SrDy6GaS12 (space group Pnma)
functional: ML-HSE06+D3
remark: 4f levels left out
estimated bandgap: 0.03 eV

Ca2Ti3GaO8 (space group P4/nbm)
functional: ML-HSE06
estimated bandgap: 1.32 eV

NbSnO<sub>3</sub>F (space group P2<sub>1</sub>/c)
functional: ML-HSE06
estimated bandgap: 3.09 eV

AlAc<sub>5</sub>S<sub>4</sub> (space group I4/m)
functional: ML-HSE06
estimated bandgap: 0.00 eV